According to ML-r2SCAN, Sr6Ir5O16 (Cmce) has a magnetisation of 0.078 T.